Surrogate-model predictions (not calculations)

- CrMn (Cmme): ML-DFT-r2SCAN elastic stiffness C12 44 GPa
- ScIr$_{3}$P (Pm$\bar{3}$m, no. 221): ML-DFT-r2SCAN DOS at the Fermi level 0.43 per eV per atom
- Pd$_{5}$Rh$_{4}$Ir (P4/mmm, no. 123): ML-DFT-r2SCAN elastic stiffness C12 149 GPa
- Ca2RhPd3Sb4 (P-4m2): ML-DFT-r2SCAN −Re(ε)/Im(ε) at a wavelength of 633 nm 0.7
- CaPd$_{2}$Ge (Pnma, no. 62): ML-DFT-r2SCAN lowest plasma frequency ω$_{p}$ 3.2 eV
- Ag2InGaS4 (I-4), Ag on In's site: ML-r2SCAN with HSE06 band edges (remark: further charges may be stable) transition level ε(1-/0) measured down from the CBM 1.3 eV
- Tl$_{2}$MnCaTe$_{4}$ (I$\bar{4}$2m, no. 121), at 300 K: ML-r2SCAN+rVV10 volumetric heat capacity at constant volume 1.2 MJ/(m³ K)
- TaTiGaSi$_{4}$B (R$\bar{3}$m, no. 166): ML-DFT-PBEsol E-modulus 248 GPa
- BaSr$_{2}$AlO$_{4}$F(100) surface (I4/mcm, no. 140), from the bulk band edges: ML-DFT-HSE06 electron affinity χ -1.6 eV
- Mg$_{6}$Co$_{2}$NiIr$_{6}$Au$_{3}$ (Cmcm, no. 63): ML-DFT-r2SCAN energy gain of the FM state over the most stable alternative spin configuration -8 meV per magnetic atom
- Hf6TeO13 (P-1): ML-DFT-r2SCAN ∂E$_{g}$/∂p 2 meV/GPa
- non-crystalline Ta$_{2}$O$_{5}$–Sc$_{2}$O$_{3}$ (75 mol% Ta$_{2}$O$_{5}$, 25 mol% Sc$_{2}$O$_{3}$): ML-r2SCAN with HSE06's shift (remark: a learned potential made the glass; this method failed a lab check) refractive index at 633 nm 2.10